- Cu2CdGeSe4 (001) [I-42m] covered by KAlF4 (001) [P4/mbm]: ML-r2SCAN+rVV10 with HSE06 band edges band offset VBM(KAlF4) − VBM(Cu2CdGeSe4) -3.74 eV
- Imma SiB3(100) on P63mc AlN(10-10): ML-r2SCAN+rVV10 with HSE06 band edges band offset VBM(SiB3) − VBM(AlN) 2.02 eV
- TiS3 (001) [P2_1/m] covered by BiOI (001) [P4/nmm]: ML-r2SCAN+rVV10 with HSE06 band edges band offset VBM(BiOI) − VBM(TiS3) -1.12 eV
- R3m GeTe(11-20) on I4/mmm BaO2(001): ML-r2SCAN+rVV10 with HSE06 band edges band offset VBM(GeTe) − VBM(BaO2) 1.24 eV
- Fd-3m Mg2GeO4(110) on Fm-3m Xe(110): ML-r2SCAN+rVV10 with HSE06 band edges band offset VBM(Mg2GeO4) − VBM(Xe) -0.23 eV
- P4mm BaTiO3(100) on P42/mbc PdSe(001): ML-r2SCAN+rVV10 with HSE06 band edges band offset VBM(BaTiO3) − VBM(PdSe) -1.64 eV
- BaSrTi2O6 (100) [I4mm] [perovskite (110)] covered by GeSe (001) [Pnma]: ML-r2SCAN+rVV10 with HSE06 band edges band offset VBM(GeSe) − VBM(BaSrTi2O6) 2.64 eV
- Pnma Mg2SiO4(010) on I-42d SiO2(001), fit 2: ML-r2SCAN+rVV10 with HSE06 band edges band offset VBM(Mg2SiO4) − VBM(SiO2) 1.10 eV
- LiBr (110) [Fm-3m] covered by Cs2Se3 (010) [Cmc2_1], fit 3: ML-r2SCAN+rVV10 with HSE06 band edges band offset VBM(Cs2Se3) − VBM(LiBr) 2.59 eV
- ScAl3N4 (010) [Cm] [wurtzite (11-20)] covered by Cu2MgSiS4 (010) [Pmn2_1]: ML-r2SCAN+rVV10 with HSE06 band edges band offset VBM(Cu2MgSiS4) − VBM(ScAl3N4) 1.00 eV
- Al2O3 (11-23) [R-3c] covered by BiVO4 (010) [C2/c]: ML-r2SCAN+rVV10 with HSE06 band edges band offset VBM(BiVO4) − VBM(Al2O3) 0.28 eV
- LiC (101) [Immm] covered by CaMg2As2 (0001) [P-3m1]: ML-r2SCAN+rVV10 with HSE06 band edges band offset VBM(CaMg2As2) − VBM(LiC) 3.36 eV
- HfSe3 (001) [P2_1/m] covered by ScAuSn (110) [F-43m]: ML-r2SCAN+rVV10 with HSE06 band edges band offset VBM(ScAuSn) − VBM(HfSe3) 0.67 eV
- In2O3 (0001) [R-3c] covered by Cs2O (0001) [R-3m]: ML-r2SCAN+rVV10 with HSE06 band edges band offset VBM(Cs2O) − VBM(In2O3) 2.65 eV
- LuPO4 (110) [I4_1/amd] covered by K2Se (111) [Fm-3m]: ML-r2SCAN+rVV10 with HSE06 band edges band offset VBM(K2Se) − VBM(LuPO4) 4.28 eV
- SiC (100) [F-43m] covered by BiSe2 (10-1) [C2/m]: ML-r2SCAN+rVV10 with HSE06 band edges band offset VBM(BiSe2) − VBM(SiC) 1.39 eV
- InSe (0001) [R3m] covered by BeO (10-10) [P6_3mc]: ML-r2SCAN+rVV10 with HSE06 band edges band offset VBM(BeO) − VBM(InSe) -2.75 eV
- P-3m1 HfS2(0001) on C2/c LuNbO4(110): ML-r2SCAN+rVV10 with HSE06 band edges band offset VBM(HfS2) − VBM(LuNbO4) -0.33 eV
- Pnma NdGaO3(001) on Cm ScAl3N4(010) [wurtzite (11-20)]: ML-r2SCAN+rVV10 with HSE06 band edges (remark: 4f levels left out) band offset VBM(NdGaO3) − VBM(ScAl3N4) -1.53 eV
- Fm-3m SrO(100) on I-42d ZnSiAs2(101): ML-r2SCAN+rVV10 with HSE06 band edges band offset VBM(SrO) − VBM(ZnSiAs2) -1.54 eV
- NaErS2 (0001) [R-3m] covered by ZnGeO3 (0001) [R-3]: ML-r2SCAN+rVV10 with HSE06 band edges (remark: 4f levels left out) band offset VBM(ZnGeO3) − VBM(NaErS2) -1.77 eV
- P-3m1 HfS2(0001) on C2/c Al2Ge2O7(100): ML-r2SCAN+rVV10 with HSE06 band edges band offset VBM(HfS2) − VBM(Al2Ge2O7) 2.57 eV
- Y3TaO7 (110) [C222_1] covered by CaTiSiO5 (100) [P2_1/c], fit 2: ML-r2SCAN+rVV10 with HSE06 band edges band offset VBM(CaTiSiO5) − VBM(Y3TaO7) -0.94 eV
- MgTe2 (110) [Pa-3] covered by Si (100) [Fd-3m]: ML-r2SCAN+rVV10 with HSE06 band edges band offset VBM(Si) − VBM(MgTe2) 0.50 eV
- ZnWO4 (110) [P2/c] covered by AlGaN2 (100) [Pmc2_1] [wurtzite (11-20)]: ML-r2SCAN+rVV10 with HSE06 band edges band offset VBM(AlGaN2) − VBM(ZnWO4) 1.50 eV
- F-43m NbRuSb(110) on Pn-3m Cu2O(110): ML-r2SCAN+rVV10 with HSE06 band edges band offset VBM(NbRuSb) − VBM(Cu2O) 0.88 eV
- BiOF (001) [P4/nmm] covered by Ba2ZnAs2 (110) [Ibam]: ML-r2SCAN+rVV10 with HSE06 band edges band offset VBM(Ba2ZnAs2) − VBM(BiOF) 3.97 eV
- Cu2ZnSnS4 (100) [I-4] covered by AlGaAs2 (100) [P-4m2] [zincblende (110)], fit 2: ML-r2SCAN+rVV10 with HSE06 band edges band offset VBM(AlGaAs2) − VBM(Cu2ZnSnS4) 0.20 eV
- MoTe2 (0001) [P6_3/mmc] covered by CaF2 (110) [Fm-3m], fit 2: ML-r2SCAN+rVV10 with HSE06 band edges band offset VBM(CaF2) − VBM(MoTe2) -3.90 eV
- BaAu2P4 (011) [Fddd] covered by Th3P4 (110) [I-43d]: ML-r2SCAN+rVV10 with HSE06 band edges band offset VBM(Th3P4) − VBM(BaAu2P4) -0.23 eV
- F-43m LiZnP(110) on I4/mcm TlInSe2(100): ML-r2SCAN+rVV10 with HSE06 band edges band offset VBM(LiZnP) − VBM(TlInSe2) 0.75 eV
- Fm-3m LiF(100) on R-3m CuCrO2(1-102): ML-r2SCAN+rVV10 with HSE06 band edges band offset VBM(LiF) − VBM(CuCrO2) -5.00 eV